Estimates, from a fitted model

# ML-estimated high-frequency permittivity; ML-estimated polycrystalline shear modulus [GPa]; ML-estimated bulk modulus [gigapascals]; ML-estimated Debye temperature [K]; ML-estimated thermal conductivity [W/(m K)]
H₂Se, 3.33, 4.39, 7.9, 166, 4.2
LiVGeO5, 3.94, 47.3, 84, 517, 3.4
Ge1.01S0.75O0.25, 8.8, 19.9, 31.2, 257, 1.5
Mg2HgI2Br4, 3.83, 8.2, 16.4, 132, 0.64
NiCr2Se4, 15.2, 36.8, 66, 262, 1.8
SnAs2S6 [R3], 7.2, 13.7, 19.9, 210, 2.0
SeI₄, 8.1, 5.3, 9.8, 103, 0.62
CaYGe₄N₇ [No. 186], 5.2, 81, 153, 543, 5.1
TbP₅O₁₄, 2.57, 31.4, 52, 439, 2.4
Bi0.48Gd0.52VO4, 4.88, 39.1, 108, 344, 2.2
Ge(Ho₃Se₅)₄, 7.7, 31.0, 69, 240, 1.0
Sr₀.₉Ca₀.₁O, 3.48, 59, 95, 434, 4.5
Pb₀.₇₅Sn₀.₂₅S, 15.8, 25.0, 42.7, 200, 0.65
KFeTiO₄, 3.74, 30.2, 69, 399, 3.0